Machine-learning estimates, not calculations

[ML-predicted HSE06] monoclinic HfO2 [P21/c], Ti atom occupying a Hf site paired with interstitial Cr (remark: shallow levels aren't counted): thermodynamic charge transition level (+4/+3) from the valence band = 1.25 eV
[ML-estimated HSE06] theta-Al2O3, Te_O-H_i pair: complex binding energy, Te_O(0) + H_i(+1) → Te_O–H_i(+1) = 0.54 eV
[ML-predicted HSE06] monoclinic ZrO2 [P21/c], In_Zr-W_Zr complex: binding energy of the +1 complex = 0.6 eV
[surrogate HSE06] 3C-SiC, nearest-neighbor pair of W replacing a C atom and a Cl atom occupying a C site (remark: shallow levels aren't counted): thermodynamic +3/+2 level above the valence band = 1.36 eV
[ML-HSE06] alpha-quartz SiO2 [P3221], I on O's site next to interstitial Cu: binding energy for I_O(+1) + Cu_i(+1) → I_O–Cu_i(+2) = -0.64 eV
[surrogate HSE06] silicon, interstitial Cl next to interstitial Cr (remark: shallow levels aren't counted): transition level above valence band (+1/0) = 0.99 eV